Properties predicted by machine learning for real and hypothetical materials:

- V12Sc3SbO36 in No. 8: ML-r2SCANh predicted electronic band gap 2.52 eV
- VO2F (vanadium dioxyfluoride) in No. 62: ML-r2SCAN+rVV10 bulk modulus B 37.0 GPa
- Sn7CaBa8O16 in No. 1: ML-r2SCANh ΔHf -2.28 eV/atom
- Ca4ThN4 in P21/c, (001) surface, from the bulk band edges: ML-r²SCAN valence band maximum below the vacuum level 2.03 eV
- GaCdPSe in No. 160, interstitial selenium diffusion, path: the easiest: ML-HSE06 on a learned potential's paths diffusion barrier 0.55 eV
- non-crystalline germanium-selenium-sulfur (40 at.% Ge, 15 at.% Se and 45 at.% S): ML-r2SCAN+rVV10 (remark: a learned potential made the glass) per-atom formation energy -0.23 eV/atom
- Co4Si in I4/m, (121) surface: ML-r²SCAN surface formation energy 2.00 J m-2
- CrAg2Se4 (2L): ML-r2SCAN+rVV10 (remark: this method failed a lab check) reversible work of separation per unit interface area 0.347 J m-2